Estimated by a model fitted to DFT

Crystal; Symmetry; Case; Functional; Migration barrier [eV]
tetragonal zirconium oxide; -; Zr-vacancy-assisted migration of Zr-site Hf, q = -4; ML-estimated DFT (r2SCAN); 3.12
β-gallia; -; W hopping between interstitial positions, q = +4; ML-estimated DFT (r2SCAN); 1.5
CdTe; F-43m; vanadium migration by the interstitial mechanism, zinc-blende, charge +2; ML-predicted DFT (r2SCAN); 0.96
bulk 2H-tungsten(IV) selenide; -; Fe hopping between interstitial positions, q = +3; estimated hybrid DFT (HSE06); 1.16
ZnSe; F-43m; Ag migration by the vacancy mechanism, zinc-blende, on Zn's site, paired with a vacancy of Zn, charge -3; ML-estimated DFT (r2SCAN); 1.29
LiTaO3; R3c; Si migration by the interstitial mechanism, rhombohedral, charge -2; ML-predicted hybrid DFT (HSE06); 1.07
zircon-type hafnium orthosilicate; -; O-vacancy-assisted migration of O-site As, q = +1; surrogate hybrid DFT (HSE06); 2.78
tetragonal stannous oxide; -; Zr hopping between interstitial positions, q = +4; ML-hybrid DFT (HSE06); 1.31
W (wolfram); -; W-vacancy-assisted migration of W-site Na; ML-predicted DFT (r2SCAN); 1.98
α-quartz silicon dioxide; -; P hopping between interstitial positions, q = 0; surrogate DFT (r2SCAN); 1.12
GaSb (gallium(III) antimonide); -; P hopping between interstitial positions, q = -1; ML-estimated hybrid DFT (HSE06); 0.82
Si; Fd-3m; Be migration by the vacancy mechanism, diamond-cubic, on Si's site, paired with a vacancy of Si, charge -1; ML-DFT (r2SCAN); 1.59
TiN (titanium mononitride); -; N-vacancy-assisted migration of N-site Pt; surrogate DFT (r2SCAN); 3.71
θ-aluminium oxide; -; O-vacancy-assisted migration of O-site Se, q = +2; surrogate hybrid DFT (HSE06); 2.56
cuprite dicopper oxide; -; Fe hopping between interstitial positions, q = +3; surrogate DFT (r2SCAN); 0.67
ZnO (zinc(II) oxide); -; Zn-vacancy-assisted migration of Zn-site Re, q = -2; ML-estimated hybrid DFT (HSE06); 1.74
WC-type tantalum mononitride; -; N-vacancy-assisted migration of N-site In; ML-DFT (r2SCAN); 5.43
TiO2; P42/mnm; F migration by the vacancy mechanism, rutile, on O's site, paired with a vacancy of O, charge +1; estimated hybrid DFT (HSE06); 1.99
ZnTe; F-43m; Ta migration by the interstitial mechanism, zinc-blende, charge +3; ML-estimated DFT (r2SCAN); 1.54
garnet Y3Al5O12; -; O-vacancy-assisted migration of O-site C, q = 0; surrogate DFT (r2SCAN); 1.87
GaAs (gallium(III) arsenide); -; Fe hopping between interstitial positions, q = +3; ML-estimated hybrid DFT (HSE06); 0.92
SiC; F-43m; vanadium migration by the interstitial mechanism, 3C, charge +1; ML-estimated DFT (r2SCAN); 2.76
ordered ferroelectric Hf0.5Zr0.5O2; -; Cu hopping between interstitial positions, q = +2; surrogate DFT (r2SCAN); 1.71
ZrSiO4; I41/amd; Bi migration by the interstitial mechanism, zircon-type, charge +5; ML-DFT (r2SCAN); 1.61